Every entry in this file is a machine-learned estimate of what the listed functional would return, not a calculated or measured result. Some random noise has been added.

This section concerns the complex formed when the H interstitial joins a vacancy decorated with one Se on adjacent substitutional sites in silicon (remark: all defects neutral), whose binding energy of the added interstitial in ML-HSE06 is about 2.58 eV.
The short answer is that the ML-HSE06 stepwise interstitial binding energy for a single Zn interstitial held at a vacancy whose nearest neighbours include four N in silicon (remark: all defects neutral) is 1.3 eV.
System: Sb on the Te sublattice immediately neighbouring substitutional H on the Te site in zinc-blende CdTe; functional: ML-HSE06; binding energy (separated minus paired, all defects neutral): 0.8 eV.
With exchange and correlation described by ML-r2SCAN+rVV10, the relaxed film-substrate work of separation for a layer of Pd(111) on a substrate of HfO2(210) (polar orthorhombic hafnia structure) with B impurities at 9.6e14 cm⁻² sandwiched between them (remark: this method failed a lab check: a work of adhesion's change between two substrates) is 1.9 J/m².
For a system consisting of one Ta atom in an interstitial position in the interfacial region of Hf2Cu/Si(110) (remark: an idealized interface), the ML-r2SCAN segregation energy (best interface site versus semiconductor bulk, negative values favour pile-up) is -2.23 eV.
When substitutional Se on the O site next to Ca at a site normally held by Sc in Sc2O3 is treated with ML-HSE06, the binding energy (separated minus paired, all defects neutral) is 0.8 eV.
For a system consisting of the C interstitial at the plane of contact between In and Ge(110) (remark: an idealized interface), the ML-r2SCAN best-site segregation energy is -2.1 eV.
